- BGe2P3 (space group Imm2), at 300 K: ML-DFT-r2SCAN phonon frequency below which 50% of the heat is carried 82.5 cm-1
- CsCuO$_4$ (space group P2$_1$2$_1$2$_1$, no. 19), calculated at 300 K: ML-r2SCAN+rVV10 phonon frequency below which 50% of the heat is carried 32.3 cm-1
- Zn$_2$CdTa$_2$O$_8$ (space group C2/c, no. 15), calculated at 300 K: ML-r2SCAN+U phonon frequency below which 50% of the heat is carried 46.2 cm-1
- Sr2MgSbAs (space group Cmc21), at 300 K: ML-r2SCAN+rVV10 phonon frequency below which 50% of the heat is carried 43.9 cm-1
- InWO$_4$ (space group Cmmm, no. 65), calculated at 300 K: ML-r2SCAN+U phonon frequency below which 50% of the heat is carried 88.8 cm-1
- Fr$_3$AlO$_3$ (space group P2$_1$/c, no. 14), calculated at 300 K: ML-DFT-r2SCAN phonon frequency below which 50% of the heat is carried 27.9 cm-1
- V$_5$CrCo$_2$CuO$_{14}$ (space group P4bm, no. 100), calculated at 300 K: ML-r2SCAN+U phonon frequency below which 50% of the heat is carried 59.2 cm-1
- Rb$_2$NaMnF$_6$ (space group C2/m, no. 12), calculated at 300 K: ML-r2SCAN+U phonon frequency below which 50% of the heat is carried 42.1 cm-1
- BiTiNbO$_6$ (space group Pna2$_1$, no. 33), calculated at 300 K: ML-DFT-r2SCAN phonon frequency below which 50% of the heat is carried 65.5 cm-1
- Ba$_3$SnGe$_3$Se (space group Fmm2, no. 42), calculated at 300 K: ML-DFT-r2SCAN phonon frequency below which 50% of the heat is carried 28.5 cm-1
- CaPd$_2$O$_3$ (space group Cc, no. 9), calculated at 300 K: ML-DFT-r2SCAN phonon frequency below which 50% of the heat is carried 61.1 cm-1
- Bi$_4$Te$_3$S$_3$ (space group Cm, no. 8), calculated at 300 K: ML-r2SCAN+rVV10 phonon frequency below which 50% of the heat is carried 23.4 cm-1